A fitted model's guesses (not first-principles results)

Calculations on Al0.72Si0.28O0.67N0.65 glass with ML-r2SCAN with HSE06's shift (remark: a learned potential made the glass; this method failed a lab check) yield an estimated Tauc gap of 4.70 eV.

With ML-r2SCAN with HSE06's shift, we obtain for SiO2-ZrO2-GeO2-Al2O3 glass (molar ratio 56.7:23.7:16.5:3.1) (remark: a learned potential made the glass; this method failed a lab check) an estimated Tauc gap of 5.88 eV.

Calculations on Te81Sn14Se5 glass with ML-r2SCAN with HSE06's shift (remark: a learned potential made the glass; this method failed a lab check) yield an estimated Tauc gap of 0.32 eV.

With ML-r2SCAN with HSE06's shift, we obtain for S40Si33Sb27 glass (remark: a learned potential made the glass; this method failed a lab check) an estimated Tauc gap of 1.15 eV.

With ML-r2SCAN with HSE06's shift, we obtain for SiO2-Al2O3-HfO2-La2O3 glass (molar ratio 40.3:16.2:29.9:13.6) (remark: a learned potential made the glass; this method failed a lab check) an estimated Tauc gap of 6.14 eV.

With ML-r2SCAN with HSE06's shift, we obtain for Te64Se29Sb7 glass (remark: a learned potential made the glass; this method failed a lab check) an estimated Tauc gap of 0.58 eV.

Calculations on amorphous Si41Al38B21 oxide with ML-r2SCAN with HSE06's shift (remark: a learned potential made the glass; this method failed a lab check) yield an estimated Tauc gap of 6.71 eV.

With ML-r2SCAN with HSE06's shift, we obtain for As41Sn24Te20Ag15 glass (remark: a learned potential made the glass; this method failed a lab check) an estimated Tauc gap of 0.27 eV.

With ML-r2SCAN with HSE06's shift, we obtain for amorphous Al78Ge22 oxide (remark: a learned potential made the glass; this method failed a lab check) an estimated Tauc gap of 4.79 eV.

Calculations on SiO2-P2O5-Al2O3 glass (molar ratio 76.5:17.9:5.6) with ML-r2SCAN with HSE06's shift (remark: a learned potential made the glass; this method failed a lab check) yield an estimated Tauc gap of 7.64 eV.

With ML-r2SCAN with HSE06's shift, we obtain for TiO2-Al2O3 glass (molar ratio 81.7:18.3) (remark: a learned potential made the glass; this method failed a lab check) an estimated Tauc gap of 4.09 eV.

With ML-r2SCAN with HSE06's shift, we obtain for MgO-SiO2-HfO2 glass (molar ratio 69:22:9) (remark: a learned potential made the glass; this method failed a lab check) an estimated Tauc gap of 5.41 eV.